These calculated values have been blurred a little, so none is exact

rhombohedral lanthanum aluminium oxide, Br_i migration, +1 charge state by approximate r²SCAN -> migration barrier for 3D diffusion 1.82 eV
tetragonal tin(II) oxide, Zr_i migration, +2 charge state by approximate r²SCAN (remark: In r2SCAN a form with the displaced host atom further from the guest, or the host further rearranged, lies up to 0.6 eV below the lowest compact form; The lowest form's or the saddle's largest moves, in the smaller cell and then in HSE06, add up to over 0.8 Å, so HSE06's value is less sure) -> migration barrier within the (0 0 1) plane 2.18 eV
cuprite red copper oxide, Pt_i migration, neutral by approximate r²SCAN (remark: The lowest form's or the saddle's largest moves, in the smaller cell and then in HSE06, add up to over 0.8 Å, so HSE06's value is less sure) -> migration barrier for 3D diffusion 1.02 eV
Si3N4 [P63/m], P migration by the vacancy mechanism, β-phase, on N's site, paired with a vacancy of N, charge +1 by approximate r²SCAN (remark: At the highest saddle the closed shell isn't the lowest electronic state) -> migration energy (Em) parallel to [0 0 1] 5.2 eV
fcc elemental rhodium, diffusion of the Ta_Rh-V_Rh complex by approximate r²SCAN -> migration barrier for 3D diffusion 1.63 eV
bixbyite scandium sesquioxide, Zr_i migration, +4 charge state by approximate r²SCAN -> migration barrier for 3D diffusion 2.82 eV
fcc gold, diffusion of the Ag_Au-V_Au complex by approximate r²SCAN -> migration barrier for 3D diffusion 0.54 eV
fluorite-type calcium difluoride, diffusion of the O_F-V_F complex, neutral by approximate HSE -> migration barrier for 3D diffusion 1.09 eV